Q: What does ML-HSE give for Mo9Sb7O32 in P-1?
A: The predicted electronic band gap is 0.82 eV.